Estimates for ideal, clean interfaces

## film of Ta<sub>3</sub>I<sub>7</sub>(001) on RbLaO<sub>2</sub>(10-14)
surrogate r2SCAN+rVV10 results
interface separation energy: 0.3 J/m^2

## film of NiMnSb(110) on Na(110)
surrogate r2SCAN+rVV10 results
interface separation energy: 1.22 J/m^2

## cubic Tl2PtCl6(110) on a cubic Si(110) substrate
surrogate r2SCAN+rVV10 results
interface separation energy: 1.14 J/m^2

## film of ZrRu(111) on MgSiAs<sub>2</sub>(100)
surrogate r2SCAN+rVV10 results
remark: this method failed a lab check: work of separation
interface separation energy: 3.55 J/m^2

## Rh(111)/TaN(001) (rock salt structure) interface
surrogate r2SCAN+rVV10 results
remark: this method has passed no lab check, and failed one on pairs that react
work of interfacial separation per unit area: 4.59 J/m^2

## film of LiAlSi(110) on SrF<sub>2</sub>(110)
surrogate r2SCAN+rVV10 results
interface separation energy: 0.98 J/m^2

## film of Ti<sub>2</sub>C(111) on Ti(0001)
surrogate r2SCAN+rVV10 results
interface separation energy: 4.85 J/m^2

## film of SiC(110) [F-43m] on InOF(101)
surrogate r2SCAN+rVV10 results
interface separation energy: 2.91 J/m^2

## Fm-3m ThP(100) on R-3m RbPrSe2(10-11)
surrogate r2SCAN+rVV10 results
remark: this method failed a lab check: work of separation
interface separation energy: 0.5 J/m^2

## P63/mmc Be(0001) on Pm-3m Ti3AlN(111)
surrogate r2SCAN+rVV10 results
interface separation energy: 3.79 J/m^2

## film of PrPt<sub>2</sub>(100) on Rh(110)
surrogate r2SCAN+rVV10 results
interface separation energy: 4.34 J/m^2

## film of Sc<sub>3</sub>InN(100) on YB<sub>4</sub>(001)
surrogate r2SCAN+rVV10 results
interface separation energy: 4.13 J/m^2

## film of CaF<sub>2</sub>(110) on RuS<sub>2</sub>(100)
surrogate r2SCAN+rVV10 results
interface separation energy: 0.51 J/m^2

## film of TaNi<sub>3</sub>(010) on YGa<sub>2</sub>(10-11)
surrogate r2SCAN+rVV10 results
interface separation energy: 3.56 J/m^2

## film of Ni<sub>3</sub>Sn<sub>4</sub>(100) on ThRh<sub>3</sub>(111)
surrogate r2SCAN+rVV10 results
interface separation energy: 3.21 J/m^2

## film of Cu(100) on TlAgTe(001)
surrogate r2SCAN+rVV10 results
remark: this method failed a lab check: work of separation
interface separation energy: 1.55 J/m^2

## P4/mmm NbIr(100) on I4/mmm SnF4(001)
surrogate r2SCAN+rVV10 results
remark: this method failed a lab check: work of separation
interface separation energy: 2.96 J/m^2

## film of P<sub>2</sub>O<sub>5</sub>(100) on CaIr<sub>2</sub>P<sub>2</sub>(10-10)
surrogate r2SCAN+rVV10 results
interface separation energy: 0.62 J/m^2

## K(110)/B-ended MoB<sub>2</sub>(0001) (rhombohedral MoB<sub>2</sub> type) interface
surrogate r2SCAN+rVV10 results
remark: this method has passed no lab check, and failed one on pairs that react
work of interfacial separation per unit area: 1.67 J/m^2

## film of CaAl<sub>4</sub>O<sub>7</sub>(100) on LaP(100)
surrogate r2SCAN+rVV10 results
interface separation energy: 0.76 J/m^2

## P-6m2 LiPd(0001) on P213 RhSi(100)
surrogate r2SCAN+rVV10 results
interface separation energy: 2.76 J/m^2

## film of Ti(0001) on Rh(100)
surrogate r2SCAN+rVV10 results
interface separation energy: 6.57 J/m^2

## film of TeO<sub>3</sub>(0001) on AlF<sub>3</sub>(0001)
surrogate r2SCAN+rVV10 results
interface separation energy: 1.62 J/m^2

## film of Mo<sub>2</sub>N(001) on V(110)
surrogate r2SCAN+rVV10 results
interface separation energy: 4.86 J/m^2

## film of FeSi(100) on YNiBi(100)
surrogate r2SCAN+rVV10 results
interface separation energy: 3.09 J/m^2

## film of V<sub>2</sub>C(110) on ScAlO<sub>3</sub>(100)
surrogate r2SCAN+rVV10 results
remark: this method failed a lab check: work of separation
interface separation energy: 2.92 J/m^2

## film of HfRu(100) on CoSi(111)
surrogate r2SCAN+rVV10 results
interface separation energy: 5 J/m^2

## film of Pd<sub>2</sub>Ge(11-21) on monoclinic MoO<sub>2</sub>(010)
surrogate r2SCAN+rVV10 results
interface separation energy: 1.05 J/m^2

## film of SnTe(110) on Sm<sub>2</sub>O<sub>2</sub>Se(01-11)
surrogate r2SCAN+rVV10 results
interface separation energy: 0.31 J/m^2

## P213 CoSi(100) on P63/mmc Ta4AlC3(0001)
surrogate r2SCAN+rVV10 results
interface separation energy: 4.48 J/m^2

## film of Ru(0001) on SiO<sub>2</sub>(110) [I-42d]
surrogate r2SCAN+rVV10 results
remark: this method failed a lab check: work of separation
interface separation energy: 1.72 J/m^2

## film of MgTe(10-10) on ZnCO<sub>3</sub>(10-14)
surrogate r2SCAN+rVV10 results
interface separation energy: 0.7 J/m^2